Estimates, from a fitted model

Columns: ML-estimated band gap [electron volts]; ML-estimated Debye temperature θ_D [K]; ML-estimated room-temperature thermal conductivity [W/(m K)]; ML-estimated volume per atom [Å³/atom]; ML-estimated electronic dielectric constant
BiSn₃SeBr₇ | 1.96 130 0.441 32 5.8
CuNd₂Se₂S₂O₁₄ | 3.36 330 1.98 13.8 3.07
Li₂CdSi₀.₈Ge₀.₂Se₄ | 2.61 230 1.60 24 5.2
TlCl3 | 3.41 120 0.77 29 3.59
EuLiF₃ | 3.72 390 2.85 12.1 2.46
Ba2Y(CrO2)4 | 1.58 410 2.55 13.1 4.99
TlHgI3 | 2.37 92 0.266 39 5.8
Co₂GaLi₅As₄Se₁₂ | 1.20 220 1.03 22 7.6
AuNdS₂ | 2.14 200 1.45 23 7.3
CoCr₂BaS₅ | 0.96 310 1.27 19.3 8.4
Y₅S₇Cl | 2.90 330 1.89 22 6.0
Tl₂SnSi₂S₆ | 2.36 180 0.65 25 6.5
In₈S₀.₆₁Te₁₄.₃₉ | 0.98 160 0.59 34 10.6
P₂H₈CeCl₆ (space group Fm3̄m, No. 225) | 3.35 240 1.43 16.6 2.88
Ta₄Cu₂S₀.₇₅O₁₀.₂₅ | 2.08 370 2.12 12.1 5.9
Al₀.₉₆B₀.₀₄N | 5.98 960 30.6 10.3 4.20
MnSbSe3 | 0.93 180 1.47 25 12.1
RbZnTbSe3 | 2.46 190 1.13 28 5.2
In0.7Ga0.3P | 1.71 330 15.7 24 9.3
TiN₀.₁O₁.₉ | 2.92 650 4.08 11.0 6.0
Pb₀.₂₅Sr₀.₇₅Te₀.₄₅Se₀.₃₅S₀.₂ | 1.61 200 0.73 32 7.7
RbTa₃W₂O₁₂ | 1.94 380 3.26 13.3 4.78
CsAl₀.₉₇Ga₀.₀₃P₃HO₁₀ | 7.51 420 1.57 13.7 2.43
Sm₀.₂₅Nd₀.₇₅VO₃ (space group Pm3̄m, No. 221) | 1.22 470 3.47 11.8 5.1
Co₃Br₅ | 3.15 150 2.16 25 4.14
Ba₂ScNb₀.₂₅Ta₀.₇₅O₆ | 4.05 490 4.13 13.9 4.48
Pb₀.₉Sn₀.₁S | 0.51 200 1.09 26 17.8
Ag₃BrMoO₄ | 2.76 170 0.62 16.7 4.51
La₃AgS₇Sn (space group P6₃, No. 173) | 2.42 260 0.90 24 6.1
Sb1.92P0.08Te2Se | 0.39 180 0.79 30 37.5
NbKTe₂O₇ | 3.70 290 1.28 16.0 4.19
SrLiAsS₃ | 2.55 270 1.06 23 5.2